Rough figures, taken from calculations and perturbed at random

| Crystal | Case | Theory | Binding energy in the neutral charge state [eV] |
|---|---|---|---|
| monoclinic Ga2O3 | Si substituting for Ga directly beside Mg at a site normally held by Ga | approximate HSE06 | 3.64 |